Source of all values: a machine-learned model estimating the named method's output, not calculations or measurements. Some random noise has been added.

With ML-estimated r²SCAN+rVV10, the impurity-modified work of separation for W (110) in contact with S-terminated Ti$_2$SC (0001) across an interface containing titanium at 1.00 monolayer coverage (remark: this method has passed no lab check, and failed one on pairs that react) is 4.1 J m-2.
ML-estimated DFT-HSE06 puts the pairing energy (isolated defects minus complex) for neutral defects for a Sc_Ga-Hf_i pair in GaInO4Zn (P2/m, modeled as an ordered alloy) at 0.1 eV.
We consider hydrogen at an interstitial site at the buried interface of V$_3$Si-covered Si (110) (remark: an idealized interface), for which the ML-estimated DFT-r2SCAN interfacial segregation energy is -1.1 eV.
Entry for the silver–hafnium complex (Ag(i)–Hf(i)) in Si: ML-estimated DFT-HSE06 pair binding energy (positive = bound) for neutral defects = 0.8 eV.
For the relaxed work of separation (cost per unit area of detaching the film, with the impurity on the more favourable face) of VN (001) coated with In (101), with fluorine at 1/2 monolayer coverage at the boundary (remark: not checked against measurements), ML-estimated DFT-r2SCAN yields about 0.90 J m-2.
The value we adopt for the ML-estimated DFT-r2SCAN minimum segregation energy (interface minus semiconductor interior, at the most favourable site) of an extra cobalt atom between lattice sites located at the Si (100)/HfB$_2$ (AlB2 type) boundary (remark: an idealized interface) is -2.6 eV.
Going by ML-estimated DFT-r2SCAN, the dopant segregation energy for hafnium at an interstitial site at the buried interface of Pd$_2$Si (Fe2P type)-covered Ge (111) (remark: an idealized interface) should be -3.2 eV.
For the binding energy (positive if they attract) (between neutral defects) for Se on N's site next to interstitial Zr in wurtzite AlN (P63mc), the ML-estimated DFT-HSE06 value is -0.5 eV.
For the Na_{Ga}-Zrᵢ complex in InGaZnO₄ (P2/m, ordered mixed crystal), we find the ML-estimated DFT-HSE06 association energy (> 0 is attractive) for neutral pair from neutral constituents to be 5.83 eV.
In the case of the Cu_Ge–As_Ge complex in α-germanium, the binding energy (positive if they attract) (between neutral defects) from ML-estimated DFT-HSE06 is 1.4 eV.
In this work, the relaxed work of separation for the Cr (110)/TaC (110) stack with chlorine at 2.4 atoms per nm² between the layers (remark: not checked against measurements) at the ML-estimated DFT-r2SCAN level is 3.30 J m-2.
